Predictions of a model fitted to DFT for known or invented materials (not calculations)

Compound  Theory  Remark  Valence band step from the substrate to the film [eV]
calcium orthogermanate (100)/MgAl$_{2}$Se$_{4}$(0001)  ML-r²SCAN+rVV10 with HSE06 band edges  -  -0.53
Fm-3m AgCl(100) on F-43m ZnTe(110)  ML-r²SCAN+rVV10 with HSE06 band edges  -  -1.19
lanthanum indate (100)/titanium cobalt antimonide (100)  ML-r²SCAN+rVV10 with HSE06 band edges  -  -2.58
ScAlN$_{2}$(100) [wurtzite (11-20)]/Si$_{3}$Ge(110) [diamond structure (100)]  ML-r²SCAN+rVV10 with HSE06 band edges  -  -2.02
P-6m2 InSe(0001) on Cmcm MgTi2O5(001)  ML-r²SCAN+rVV10 with HSE06 band edges  -  1.11
Pnma LaYO3(110) on P63mc PbI2(0001) [4H polytype]  ML-r²SCAN+rVV10 with HSE06 band edges  -  0.75
Pa-3 RuTe2(110) on I-42d CuInSe2(110)  ML-r²SCAN+rVV10 with HSE06 band edges  -  -0.30
Pnma Sb2S3(100) on P42/mnm MnF2(100)  ML-r²SCAN+rVV10 with HSE06 band edges  -  0.81
bismuth disulfide (10-1)/cadmium telluride (100)  ML-r²SCAN+rVV10 with HSE06 band edges  -  -0.55
F-43m ScPtSb(110) on Fd-3m La2Hf2O7(110)  ML-r²SCAN+rVV10 with HSE06 band edges  -  4.07
indium antimonide (110)/cubic cadmium selenide (111)A  ML-r²SCAN+rVV10 with HSE06 band edges  -  1.24
MgB$_{9}$N(0001)/manganese phosphorus trisulfide (001)  ML-r²SCAN+rVV10 with HSE06 band edges  -  1.29
potassium chloride (110)/Ba$_{3}$In$_{2}$O$_{6}$(001)  ML-r²SCAN+rVV10 with HSE06 band edges  -  -1.80
Zr$_{2}$N$_{2}$S(0001)/cubic carbon(110), fit 3  ML-r²SCAN+rVV10 with HSE06 band edges  -  0.02
Fm-3m SrO(100) on P-3m1 CaMg2Sb2(0001)  ML-r²SCAN+rVV10 with HSE06 band edges  -  -3.22
titanium dioxide (101) [I4$_{1}$/amd]/arsenic telluride (001)  ML-r²SCAN+rVV10 with HSE06 band edges  -  -3.22
trigonal silica(01-11)/tin monoxide (001)  ML-r²SCAN+rVV10 with HSE06 band edges  -  -4.44
P4/nmm NaMgAs(101) on R-3m RbHoS2(0001)  ML-r²SCAN+rVV10 with HSE06 band edges  4f levels left out  0.71
P-3m1 MgI2(01-11) on R-3m KLaO2(10-14)  ML-r²SCAN+rVV10 with HSE06 band edges  -  -0.59
R-3m SrCN2(01-12) on F-43m CdTe(110)  ML-r²SCAN+rVV10 with HSE06 band edges  -  -0.88
Ba$_{2}$ZrO$_{4}$(001)/aluminum phosphide (110)  ML-r²SCAN+rVV10 with HSE06 band edges  -  -1.38
bismuth oxyiodide (001)/zinc gallium telluride (001), fit 2  ML-r²SCAN+rVV10 with HSE06 band edges  -  -2.07
potassium tetrachloroplatinate (001)/nickel fluoride (110)  ML-r²SCAN+rVV10 with HSE06 band edges  -  3.87
rhombohedral molybdenum disulfide (0001)/magnesium pyrovanadate (010)  ML-r²SCAN+rVV10 with HSE06 band edges  -  2.76